InSe(0001) (P6_3/mmc) covered by cubic LaB6(111) was studied in ML-r2SCAN+rVV10 (remark: this method failed a lab check), where its separation work equals 0.3 J/m^2.